| compound | space group | method | refractive index at 589 nm |
|---|---|---|---|
| C12H7LuI2O2S | P-1 | ML-r²SCAN+rVV10 shifted to the HSE06 gap | 2.05 |
| Ca15ScSn3SbSe21 | P2_1, No. 4 | ML-r²SCAN shifted to the HSE06 gap | 2.98 |